Neural-network predictions for real and hypothetical materials (not first-principles results).

* crystalline Nb3VN4/amorphous Al2O3 interface, with 2 O/nm² at the interface: ML-r2SCAN meta-GGA (remark: a learned potential made the glass) unrelaxed work of adhesion 2.6 J m⁻²
* amorphous Si61Ta39 oxide: ML-r²SCAN+rVV10 (remark: a learned potential made the glass) mass density (ρ) 4.3 g cm⁻³
* amorphous Si0.8Mg0.2O1.8 in contact with Si: ML-r²SCAN with hybrid band edges (remark: a learned potential made the glass; this method failed a lab check) electron injection barrier 2.7 eV
* ordered Mg0.25Cd0.5Hg0.25Se0.125S0.875 [I-42m, #121]: ML-r²SCAN+rVV10 (remark: without LO-TO splitting) highest Γ-point phonon frequency 350 1/cm
* Fm-3m Co2FeAl(100) on 4H SiC(11-20): ML-r²SCAN+rVV10 (remark: this method failed a lab check) W_sep 4.2 J m⁻²
* Ag2InLa6TeZn2 [Cm, #8]: ML-r2SCAN meta-GGA heat of formation -0.6 eV atom⁻¹
* F6MgPd [R-3, #148]: ML-r2SCAN meta-GGA m_e* 7 m₀
* AgZnZr2 [Fm-3m, #225]: ML-GGA-PBEsol K_0 118 GPa
* B2BiSc2 [I4/mmm, #139]: ML-GGA-PBEsol estimated energy gap 0.0 eV
* Al3As3Ba3GaN9Sr9 [P-1, #2], aluminum-on-strontium antisite defect, in the growth that favours it most: ML-r²SCAN with HSE06 band edges (remark: further charges may be stable) formation energy for E_F in the middle of the band gap 2.0 eV
* NaAlTe2 [P41212], (110) surface: ML-r²SCAN+rVV10 IP 4.6 eV
* Cs2S3Th [C2/m, #12]: ML-r²SCAN+rVV10 m_e* 0.8 m₀
* film of CdTe(110) [F-43m] on ZrMo2O8(001) [C2/c]: ML-r²SCAN+rVV10 with HSE06 band edges valence band offset ΔE_v (positive if lower in ZrMo2O8) 3.4 eV
* TiAl(101)/W-terminated CuAl2-structured W2B(001) stack: ML-r²SCAN+rVV10 (remark: this method failed a lab check) W_sep 4.8 J m⁻²
* Al4C4MgSr [P2/m, #10], temperature: 300: ML-r2SCAN meta-GGA isotope-pure κ_ph at T = 300 K, averaged over directions (BTE, r2SCAN) 12 W/(m·K)
* VN(100)/monolayer WS2 junction: ML-r²SCAN+rVV10 with HSE06 band edges (remark: this method failed a lab check) electron injection barrier 0.3 eV
* amorphous B0.6La0.4O0.91N0.39 in contact with AlGaAs2: ML-r²SCAN with hybrid band edges (remark: a learned potential made the glass; this method failed a lab check) electron injection barrier 1.5 eV
* P63/mmc Lu(0001) on P63/m Ca5P3O12F(0001): ML-r²SCAN+rVV10 with HSE06 band edges (remark: this method failed a lab check) electron injection barrier 2.1 eV
* Tl(0001)/monolayer MoTe2 junction: ML-r²SCAN+rVV10 with HSE06 band edges (remark: this method failed a lab check) electron injection barrier 0.4 eV
* LuNpS4Tl2 [P2/m, #10]: ML-r²SCAN+rVV10 hole effective mass m_p* 1.4 m₀
* Pd5B2(100) [C2/c]/Si2CN4(100) [Aea2]: ML-r²SCAN+rVV10 with HSE06 band edges (remark: this method failed a lab check) electron injection barrier 3.5 eV
* MgSe2 [Pa-3, #205], (110) slab, from the bulk band edges: ML-HSE06 hybrid DFT IP 6.1 eV
* Nb2Te5 [P2_1/m, #11]: ML-r²SCAN+rVV10 plasma frequency ω_p 1.7 eV
* BrO5V3 [Cmmm, #65]: ML-r²SCAN+U heat of formation -2.2 eV atom⁻¹